crystal; symmetry; case; method; off-diagonal contribution to lattice thermal conductivity in percent
Ca3Mg2Si4O14; C2/c; at 300 K; ML-r²SCAN+U; 23.8
Ga2LiKCs4I12; R-3m; temperature: 300 K; ML-r²SCAN; 42.3
Cs3SrHg3PS7; C2/c; at 300 K; ML-r²SCAN+rVV10; 33.5
WAlO2Cl4; C2/m; temperature: 300 K; ML-r²SCAN+U; 2.7
Ca2Sn3Se8; P63mc; at 300 K; ML-r²SCAN; 14.0
Ag2LiF4; Fddd; temperature: 300 K; ML-r²SCAN; 22.5
Dy2Mn2O7; Fd-3m; at 300 K; ML-r²SCAN; 10.2
Ga2Zn2TeP2S; P-1; temperature: 300 K; ML-r²SCAN; 0.5